Approximate values: calculated results with some random noise added.

For the segregation energy from the bulk of wide sample 6 of the Si<sub>0.5</sub>Ge<sub>0.5</sub>/amorphous Ti<sub>0.50</sub>(Si,Ge)0.50 interface with Ga in place of Si at site 3 of layer 2 (surrounded by 2 Ge and 2 Si), approximate r2SCAN (Ansatz, unrelaxed) yields -0.28 eV.
When Y on Zr's site next to interstitial F in monoclinic ZrO2 (P21/c) (remark: Y_Zr–F_i can rearrange into a lower defect) is treated with approximate HSE06, the metastable transition level below conduction band (-1/-2) is about 3.76 eV.
In approximate r2SCAN, the metastable transition level above valence band (+3/+2) associated with a F–Cl defect pair (F<sub>O</sub>–Cl<sub>O</sub>) in monoclinic zirconium oxide (#14) is about -0.2 eV.
With approximate r2SCAN, the upper bound on the migration barrier (in all three dimensions) for diffusion of Al-site Sc via Al vacancies in aluminium oxide (#12, θ-phase, -3 charge state) is 2.80 eV.
For SnSe2 on SnS (remark: unreliable, as it has next to no gap), we find the approximate r2SCAN+rVV10 with HSE06 band edges electron barrier from the lower sheet into the upper to be about -1.4 eV.
Approximate r2SCAN+rVV10 with HSE06 band edges predicts the conduction offset (film less substrate) for silicon (111) grown on AlGa<sub>3</sub>N<sub>4</sub> (010) [wurtzite (11-20)] to be about -0.47 eV.
Note that the approximate HSE06 transition level above valence band (+1/-1) for the H interstitial in gallium mononitride is about 3.2 eV.
The approximate HSE06 migration barrier (along [0 0 1]) for interstitial Ta (Ta<sub>i</sub>) diffusion in aluminium oxide (#12, θ-phase, +2 charge state, unpaired electrons: 1) is about 1.78 eV.
[approximate r2SCAN with HSE06 band edges] The electron barrier for the NiGa/cadmium selenide (10-10) contact (remark: this method failed a lab check: a barrier's change between two contacts on one III–V crystal; this method failed a lab check: a barrier's change between two nitrides or other such compounds on Si or Ge) is about 0.36 eV.
For reference, the approximate r2SCAN segregation energy at the deepest site for the Cu host with Br solute at T = 750 K is about -1.2 eV.
With approximate HSE06, the shift of the band offsets (Si0.5Ge0.5 less Si) for nitrogen occupying Ge or Si lattice sites at the interface of Si<sub>0.5</sub>Ge<sub>0.5</sub> on (001)-oriented silicon (1.69×10¹⁴/cm²) (remark: another sort of site lies lower; the alloy is an ordered stand-in) is about 0.05 eV.
Modelling a-Co<sub>0.50</sub>Si<sub>0.50</sub>/Si (contact sample 3, dopant: Ga_Si, plane 3, site 1, NN: 4 Si) with approximate r2SCAN (Ansatz, unrelaxed, k points: 4), one finds that the segregation energy from the bulk is about -0.29 eV.
The approximate r2SCAN+rVV10 functional places the unrelaxed work of separation for monolayer platinum diselenide supported on platinum ditelluride at about 0.5 J/m².
For a S–Mg defect pair (S<sub>P</sub>–Mg<sub>In</sub>) in indium monophosphide, approximate HSE06 gives the binding energy (positive if they attract) (between neutral defects) as about 2.2 eV.
The approximate HSE06 functional places the binding energy (positive if they attract) (between neutral defects) for a N–F defect pair (N<sub>O</sub>–F<sub>O</sub>) in magnesium monoxide at 4.66 eV.
The value we adopt for the approximate r2SCAN (VASP, unrelaxed, k points: 2) segregation energy from the bulk of the P-for-Si substitution in layer 2 of a-Ti<sub>0.50</sub>Si<sub>0.50</sub>/Si interface sample 26 (site 2, NN: 1 Ti + 4 Si) is -0.03 eV.
